Estimates for ideal, clean interfaces

Fm-3m CoSi2(110) on P-6m2 TaN(10-11); surrogate r2SCAN+rVV10; work of separation: 4.17 J/m²
RuAl(110) on CoO-ended PtCoO2(01−11) (delafossite structure); surrogate r2SCAN+rVV10 (remark: this method has passed no lab check, and failed one on pairs that react); work of separation: 2.87 J/m²
Fm-3m ZrB$_{12}$(100) on a Fd-3m TiW(100) [bcc (100)] substrate; surrogate r2SCAN+rVV10; work of separation: 5.32 J/m²
Fm-3m Rh(111) on a P4/nmm TaMoN(001) substrate; surrogate r2SCAN+rVV10; work of separation: 3 J/m²
P-3m1 SiTe$_{2}$(01-11) on a Pm-3m TiRu(100) substrate; surrogate r2SCAN+rVV10; work of separation: 3.75 J/m²
Pnma HfSi(110) on a Fm-3m Na$_{2}$O(110) substrate; surrogate r2SCAN+rVV10 (remark: this method failed a lab check: work of separation); work of separation: 2.11 J/m²
Pnma Ni$_{2}$Ge(101) on a R-3m Sb$_{2}$Te$_{3}$(0001) substrate; surrogate r2SCAN+rVV10 (remark: this method failed a lab check: work of separation); work of separation: 1.16 J/m²
Cmcm ZrSi$_{2}$(010) on a Pm-3n W(110) substrate; surrogate r2SCAN+rVV10; work of separation: 4.65 J/m²
P6$_{3}$/m Ba$_{4}$Ta$_{2}$O$_{9}$(0001) on a R-3 CaSnO$_{3}$(01-12) substrate; surrogate r2SCAN+rVV10; work of separation: 1.05 J/m²
Fm-3m LaH$_{2}$(111) on a Fm-3m Pb(111) substrate; surrogate r2SCAN+rVV10; work of separation: 1.1 J/m²
P4/nmm CaHBr(001) on Fm-3m PbS(100); surrogate r2SCAN+rVV10; work of separation: 0.22 J/m²
Im-3m V(100) on P-6m2 MoP(10-11); surrogate r2SCAN+rVV10; work of separation: 4.51 J/m²
P6/mmm ZrB$_{2}$(11-20) on a Cmce Bi$_{2}$TeO$_{6}$(110) substrate; surrogate r2SCAN+rVV10 (remark: this method failed a lab check: work of separation); work of separation: 3.78 J/m²
P4/mmm BaNb$_{4}$O$_{6}$(001) on a Cmcm VB(010) substrate; surrogate r2SCAN+rVV10; work of separation: 4.55 J/m²
F-43m BP(110) on a Fm-3m Li$_{3}$Sb(111) substrate; surrogate r2SCAN+rVV10; work of separation: 0.79 J/m²
I4/mmm Pt$_{2}$Si(100) on a Fm-3m Rh(100) substrate; surrogate r2SCAN+rVV10; work of separation: 3.91 J/m²